Estimated by a model fitted to DFT

- Pm-3m NbRh3(100) on I4/mmm TiAl3(101): ML-r²SCAN+rVV10 work of separation 4.64 J/m²
- film of fcc Cu(111) on orthorhombic MgB₄(100): ML-r²SCAN+rVV10 (remark: this method failed a lab check: work of separation) work of separation 1.97 J/m²
- film of trigonal Ti₆O(101̄0) on orthorhombic CaTi₂O₄(001): ML-r²SCAN+rVV10 work of separation 3.08 J/m²
- film of cubic VN(100) on hexagonal CuScO₂(112̄2): ML-r²SCAN+rVV10 (remark: this method failed a lab check: work of separation) work of separation 1.74 J/m²
- film of face-centered cubic Al(111) on A15 W(110): ML-r²SCAN+rVV10 work of separation 4.33 J/m²
- Pm-3m TiRe(110) on P3121 B2O3(01-11): ML-r²SCAN+rVV10 (remark: this method failed a lab check: work of separation) work of separation 1.17 J/m²
- film of fcc Cu(110) on tetragonal CdGeAs₂(101): ML-r²SCAN+rVV10 (remark: this method failed a lab check: work of separation) work of separation 1.71 J/m²
- Pm-3m FeNi3(110) on P6/mmm YSi2(11-20): ML-r²SCAN+rVV10 work of separation 3.27 J/m²
- Sr(001) on RhSi(110) (FeSi structure): ML-r²SCAN+rVV10 (remark: this method has passed no lab check, and failed one on pairs that react) work of separation 2.03 J/m²
- film of A15 Nb₃Te(110) on cubic Mg₂Ge(110): ML-r²SCAN+rVV10 (remark: this method failed a lab check: work of separation) work of separation 2.62 J/m²
- film of cubic HfN(100) on cubic RuTe₂(100): ML-r²SCAN+rVV10 (remark: this method failed a lab check: work of separation) work of separation 1.89 J/m²
- film of cubic YPd₃(110) on cubic Mo₃Ge(100): ML-r²SCAN+rVV10 work of separation 3.72 J/m²
- Ca(001) on YB-ended YB2(11−21) (aluminium diboride structure): ML-r²SCAN+rVV10 (remark: this method has passed no lab check, and failed one on pairs that react) work of separation 1.77 J/m²
- film of cubic HfRu(110) on orthorhombic CaZrO₃(100): ML-r²SCAN+rVV10 (remark: this method failed a lab check: work of separation) work of separation 2.38 J/m²
- film of trigonal NiTe₂(0001) on hexagonal Nb₃S₄(101̄0): ML-r²SCAN+rVV10 work of separation 1.26 J/m²
- P63/mmc AlTi4N3(0001) on P63/mmc GaS(0001): ML-r²SCAN+rVV10 (remark: this method failed a lab check: work of separation) work of separation 1.89 J/m²